| compound | symmetry | method | resistivity at 300 K [μΩ cm] |
|---|---|---|---|
| Sc2VSi3GeRh11 | C2/m | ML-r2SCAN | 48 |